{"compound": "Si7Sn8VTe16", "space_group": "No. 42", "method": "ML-r²SCAN+rVV10", "absolute value of the spin polarization at E_F [%]": 48.3}